Every entry in this file is a machine-learned estimate of what the listed functional would return, not a calculated or measured result. Some random noise has been added.

For a defect pair in SiGe (F-43m) with one S atom in an interstitial position next to the Cr_Ge substitutional defect (remark: all defects neutral), we find the surrogate HSE06 defect-pair binding energy to be 1.51 eV.
The surrogate HSE06 defect-defect binding energy for the Ta interstitial immediately neighbouring Nb on the Ge sublattice in Ge (remark: all defects neutral) is 1.8 eV.
Using surrogate HSE06, we find that the pair stabilization energy (energy saved by combining two neutral defects into a neutral complex) for a single Sc interstitial and a single Y atom replacing Ge in adjacent positions in the SiGe, ordered as zinc blende (the real alloy is random) lattice is 2.8 eV.
In surrogate HSE06, the trap binding energy (last interstitial only, all species neutral, positive if trapped) associated with the vacancy-centred S3V cluster in silicon after capturing one S atom in an interstitial position is 2.47 eV.
System: a pair of adjacent defects in Ge (Fd-3m) comprising Co occupying one Ge site and an interstitial Hf atom; functional: surrogate HSE06; binding energy (separated minus paired, all defects neutral): 2.3 eV.
Next is the first-neighbour pair formed by the Te_Ge substitutional defect and Cl on a host lattice site in germanium, where surrogate HSE06 puts the binding energy (separated minus paired, all defects neutral) at 1.8 eV.
Within surrogate HSE06, the interstitial detachment energy (cost of moving the added interstitial far from the cluster, all species neutral) for Ge (Fd-3m) containing an interstitial Nb atom attached to the vacancy-centred N3V cluster comes to 3.99 eV.
Using surrogate HSE06, we find that the total binding energy (energy released on assembling the neutral cluster from isolated neutral defects) for a single Bi2ZnV defect in germanium is 4.5 eV.
Next is substitutional Sb and the Be_Ge substitutional defect side by side in Ge (Fd-3m), where surrogate HSE06 puts the pairing energy (isolated neutral defects minus neutral pair, positive if bound) at about 1.5 eV.
Surrogate HSE06 puts the defect-pair binding energy for the Bi-on-Si substitution with substitutional Sr on the Si site as its nearest neighbour in SiGe (F-43m) (remark: all defects neutral) at about 1.1 eV.
In the case of a single F atom replacing Ge adjacent to the Na_Si substitutional defect in SiGe, the pair dissociation energy (energy needed to split the neutral pair into isolated neutral defects) from surrogate HSE06 is 3.3 eV.
In this work, the capture energy (drop in energy on adding one neutral interstitial to the neutral cluster) for Ge (Fd-3m) containing interstitial Nb attached to the vacancy-dopant cluster Sn4V at the surrogate HSE06 level is 1.9 eV.
Question: For the Nb interstitial held at the MgV cluster in germanium, what is the interstitial binding energy (relative to the existing neutral cluster and a distant neutral interstitial, positive if bound) in surrogate HSE06? Answer: 2.7 eV.
In the surrogate HSE06 description of the nearest-neighbour configuration of the Ni_i defect and a single C interstitial in Ge, the binding energy (neutral pair relative to its separate neutral parts, positive if bound) is about 1.3 eV.
Surrogate HSE06 predicts the pairing energy (isolated neutral defects minus neutral pair, positive if bound) for Y occupying one Si site and substitutional Cl side by side in Si to be 3.72 eV.
Going by surrogate HSE06, the defect-pair binding energy (all species neutral, positive for attraction) for a complex of Ag at a site normally held by Si and a single Ge atom replacing Si at nearest-neighbour separation in silicon should be 0.22 eV.
If you need the binding energy (cost of moving the two defects far apart, all species neutral) for the first-neighbour pair formed by a single Ni atom replacing Ge and substitutional La on the Ge site in SiGe, surrogate HSE06 gives 1.2 eV.
For a system consisting of the Au interstitial adjacent to Nb at a site normally held by Ge in SiGe, ordered as zinc blende (the real alloy is random), the surrogate HSE06 binding energy (separated minus paired, all defects neutral) is 2.9 eV.
